glassy Al$_{17.9}$Nb$_{11.4}$Ti$_{5.2}$O$_{65.6}$; ML-r2SCAN with HSE06's shift (remark: a learned potential made the glass; this method failed a lab check); predicted optical band gap E$_g$ from the Tauc plot: 4.27 eV
amorphous W12In72Te16; ML-r2SCAN with HSE06's shift (remark: a learned potential made the glass; this method failed a lab check); predicted optical band gap E$_g$ from the Tauc plot: 0.96 eV
glassy La$_{20.6}$Al$_{17.5}$Zr$_{1.6}$O$_{60.3}$; ML-r2SCAN with HSE06's shift (remark: a learned potential made the glass; this method failed a lab check); predicted optical band gap E$_g$ from the Tauc plot: 5.54 eV
glassy Si$_{17.8}$Ge$_7$Sn$_{5.6}$Zn$_{4.5}$O$_{65.2}$; ML-r2SCAN with HSE06's shift (remark: a learned potential made the glass; this method failed a lab check); predicted optical band gap E$_g$ from the Tauc plot: 4.30 eV
glassy Si–B–Al–P–O–N (13.6 at.% Si, 10.4 at.% B, 9.6 at.% Al, 6.4 at.% P, 32.9 at.% O and 27 at.% N); ML-r2SCAN with HSE06's shift (remark: a learned potential made the glass; this method failed a lab check); predicted optical band gap E$_g$ from the Tauc plot: 5.21 eV
amorphous W70Ti30 oxide; ML-r2SCAN with HSE06's shift (remark: a learned potential made the glass; this method failed a lab check); predicted optical band gap E$_g$ from the Tauc plot: 4.02 eV
glassy Ta$_{11.7}$Ba$_{9.3}$Si$_{7.9}$Hf$_{5.5}$O$_{65.5}$; ML-r2SCAN with HSE06's shift (remark: a learned potential made the glass; this method failed a lab check); predicted optical band gap E$_g$ from the Tauc plot: 5.22 eV
amorphous Al60Ta20Ni20 oxide; ML-r2SCAN with HSE06's shift (remark: a learned potential made the glass; this method failed a lab check); predicted optical band gap E$_g$ from the Tauc plot: 4.83 eV
glassy GeAsSe (atomic ratio Ge:As:Se = 5:47:48); ML-r2SCAN with HSE06's shift (remark: a learned potential made the glass; this method failed a lab check); predicted optical band gap E$_g$ from the Tauc plot: 1.42 eV
amorphous H40Hf13Te25Se22; ML-r2SCAN with HSE06's shift (remark: a learned potential made the glass; this method failed a lab check); predicted optical band gap E$_g$ from the Tauc plot: 1.77 eV
glassy InTaSe (atomic ratio In:Ta:Se = 55:13:32); ML-r2SCAN with HSE06's shift (remark: a learned potential made the glass; this method failed a lab check); predicted optical band gap E$_g$ from the Tauc plot: 0.90 eV
glassy La$_{15.5}$Ta$_{12.1}$Al$_{3.8}$Hf$_{3.1}$O$_{65.5}$; ML-r2SCAN with HSE06's shift (remark: a learned potential made the glass; this method failed a lab check); predicted optical band gap E$_g$ from the Tauc plot: 5.16 eV